Machine-learning estimates for known or invented materials (not calculations):

InGa3Te5PbSe in #160 by ML-r2SCAN+rVV10 → shear modulus G 16 GPa
I6WO12 in #99 by ML-GW (G0W0@r2SCAN) → estimated bandgap 2.9 eV
NaTaO2 in #194, (0001) surface by ML-r²SCAN → ionization energy 2.6 eV
K2Ca(GeO3)2 in R-3m, at 300 K by ML-r²SCAN → kL (no isotope scattering) 3.0 W m⁻¹ K⁻¹
SrCaMgF6 in P-31c by ML-HSE06 with spin-orbit coupling where it matters, over all directions → conduction-band effective mass 0.5 m_e
Rb2TiO3 in #166 by ML-r²SCAN → average lattice thermal conductivity κL at 300 K without isotope scattering (Boltzmann transport equation, r2SCAN) 1.7 W m⁻¹ K⁻¹
F-43m GaAs(110)/Fm-3m SrO(100), coincidence cell 2 by ML-r2SCAN+rVV10 (remark: this method failed a lab check) → interface separation energy 0.4 J/m^2
Y2Zr6H4N13 in #36, (010) surface by ML-r²SCAN → work function Φ 3.3 eV